# Surrogate-model predictions for real and hypothetical materials (not first-principles results)

Q: What does ML-r²SCAN + SOC give for Rb2BePo2 (Ibam)?
A: The r2SCAN gap with the coupling is 1.58 eV.

Q: What does ML-r²SCAN + SOC give for Ba$_{2}$SiSe$_{4}$ (Cmcm)?
A: The r2SCAN gap with the coupling is 2.51 eV.

Task: estimate the ML-r²SCAN + SOC result for Tl2TeO5 (Pnma).
Answer: r2SCAN gap with the coupling 1.09 eV

Task: estimate the ML-r²SCAN + SOC result for Rb2PtI3Cl (Amm2).
Answer: r2SCAN gap with the coupling 1.21 eV